Machine-learning estimates for possibly hypothetical materials (not first-principles results)

amorphous Y40Ga37Ta16Ti7 oxide by ML-r2SCAN with HSE06's shift (remark: a learned potential made the glass; this method failed a lab check) => estimated Tauc gap 4.68 eV